Estimated by a model fitted to DFT

formula  symmetry  case  theory  remark  result
corundum Al₂O₃  R-3c, no. 167  interstitial Pt diffusion, +4 charge state  surrogate DFT-HSE06  -  migration barrier 4.36 eV
monoclinic HfO2  P21/c  Al on Hf's site next to interstitial O  ML-DFT-HSE06  shallow levels aren't counted  trap depth Ec − Et (0/+) 4.31 eV
4H-SiC  -  (Mg_C + P_C) complex  ML-predicted DFT-HSE06  shallow levels aren't counted  trap level Et − Ev (0/+) 1.24 eV
c-Si  -  (O_Si + Cᵢ) complex  ML-DFT-HSE06  shallow levels aren't counted  trap level Et − Ev (0/+) 0.26 eV
monoclinic ZrO₂  -  (Sr_Zr + Cuᵢ) complex  surrogate DFT-HSE06  shallow levels aren't counted  trap level Et − Ev (+/2+) 0.8 eV
w-AlN  -  (As_N + As_N) complex  ML-predicted DFT-HSE06  -  pairing energy for (As_N–As_N)••• formed from As_N• + As_N•• (energy cost of separating the pair) 0.98 eV
wurtzite GaN  P63mc  B on Ga's site next to interstitial Na  estimated DFT-HSE06  -  pairing energy for neutral pair from neutral constituents (energy cost of separating the pair) 0.26 eV
zincblende ZnTe  F-43m, no. 216  interstitial P diffusion, neutral  surrogate DFT-HSE06  -  migration barrier 0.6 eV